Values estimated by a neural network for real and hypothetical materials

Compound & Space group & Functional & Remark & Result \\
\hline
amorphous Ag$_{44}$Sn$_{17}$Te$_{39}$ & - & ML-r2SCAN with HSE06's shift & a learned potential made the glass; this method failed a lab check & estimated Tauc band gap 0.78 eV \\
(11$\bar{2}$0) Ca$_{3}$TaBiO$_{7}$ surface & R$\bar{3}$ & ML-r²SCAN & - & ionisation energy 4.40 eV \\